# ML estimates for materials that may not exist (not first-principles results)

At the ML-DFT (r2SCAN) level, a LaNi/a-ZrO2 stack (remark: a learned potential made the glass; this method failed a lab check) shows an effective gate work function φ_m,eff of 3.57 eV.
At the ML-DFT (r2SCAN) level, a largely disordered IrMg/a-HfSiO4 stack (remark: a learned potential made the glass; this method failed a lab check) shows an effective gate work function φ_m,eff of 4.13 eV.
According to ML-DFT (r2SCAN), a LuSc/a-ZrO2 stack (remark: a learned potential made the glass; this method failed a lab check) has an effective gate work function φ_m,eff of 3.59 eV.
According to ML-DFT (r2SCAN), an IrY/a-ZrO2 stack (remark: a learned potential made the glass; this method failed a lab check) has an effective gate work function φ_m,eff of 3.62 eV.